Machine-learning estimates, not calculations

formula; symmetry; case; theory; remark; result
ordered Hf0.5Zr0.5O2; Pc; Te_{O}-Li_{i}, an ordered alloy; ML-predicted hybrid DFT (HSE06); shallow levels aren't counted; ε(-1/-3) − E_v 5.35 eV
zinc blende boron nitride; -; Sc_{B}-Ni_{i}; ML-estimated hybrid DFT (HSE06); shallow levels aren't counted; ε(+1/0) − E_v 3.1 eV
α-Al2O3; R-3c; Fe on Al's site next to Mg on Al's site; ML-hybrid DFT (HSE06); shallow levels aren't counted; ε(+1/0) − E_v 0.85 eV
gallium(III) antimonide; -; Nb_{Ga}-V_{Ga}; ML-hybrid DFT (HSE06); shallow levels aren't counted; ε(-2/-3) − E_v 0.46 eV
2H-molybdenum(IV) sulfide; -; Li_{Mo}-Sc_{Mo}; surrogate hybrid DFT (HSE06); shallow levels aren't counted; ε(0/-1) − E_v 0.05 eV
rhombohedral perovskite lanthanum aluminum oxide; -; C_{O}-Li_{Al}; ML-estimated hybrid DFT (HSE06); shallow levels aren't counted; ε(+2/0) − E_v 3.05 eV
C-type scandium(III) oxide; -; Sn_{Sc}-K_{i}; ML-hybrid DFT (HSE06); shallow levels aren't counted; ε(+2/0) − E_v 4.03 eV
β-trisilicon tetranitride; -; Ga_{Si}-Fe_{i}; ML-hybrid DFT (HSE06); shallow levels aren't counted; ε(+2/+1) − E_v 0.47 eV